The numbers that follow are not calculations or measurements: all are machine-learned estimates of what the specified method would give. Some random noise has been added.

The ML-estimated hybrid DFT (HSE06) data give the E_bind (energy cost of separating the pair) for neutral defects for F on Si's site next to interstitial Ni in diamond cubic Si (Fd-3m) as 2.7 eV.
Here the binding energy of the complex (energy cost of separating the pair) for neutral defects for the C_i–Cl_i center in silicon is given by ML-estimated hybrid DFT (HSE06) as about 1.1 eV.
For a substitutional oxygen atom complexed with a sulfur interstitial defect (O$_{Ge}$–S$_{i}$) in Ge, the association energy (neutral defects, > 0 is attractive) at the ML-estimated hybrid DFT (HSE06) level of theory is about 2.2 eV.
Checked the ML-estimated hybrid DFT (HSE06) binding energy (isolated defects minus complex) for neutral pair from neutral constituents for interstitial Ru next to interstitial Sc in diamond cubic Si (Fd-3m) and got 1.1 eV.
In this work, the association energy for neutral pair from neutral constituents (energy released on pairing) for Zr on Si's site next to interstitial O in diamond cubic Si (Fd-3m) at the ML-estimated hybrid DFT (HSE06) level is about 1.30 eV.
The association energy (energy cost of separating the pair) for neutral defects that ML-estimated hybrid DFT (HSE06) assigns to the Be–Ba complex (Be$_{Ge}$–Ba$_{Si}$) in zinc-blende Si$_{0.5}$Ge$_{0.5}$ (ordered mixed crystal) is 2.0 eV.
Based on ML-estimated hybrid DFT (HSE06), the interstitial-to-cluster binding energy for an extra C atom between lattice sites bound to the dopant-decorated vacancy S4V in diamond-cubic Ge (Fd-3m) (remark: all defects neutral) is estimated at 1.1 eV.
Question: For a substitutional Au impurity at the Si site paired with interstitial B in zinc-blende GeSi (an ordered alloy), what is the binding energy (positive if they attract) (between neutral defects) in ML-estimated hybrid DFT (HSE06)? Answer: 2.0 eV.
The ML-estimated hybrid DFT (HSE06) value of the association energy (isolated defects minus complex) for neutral defects for a Sb–Na defect pair (SbGe–NaSi) in zinc-blende GeSi (ordered alloy phase) is 1.89 eV.
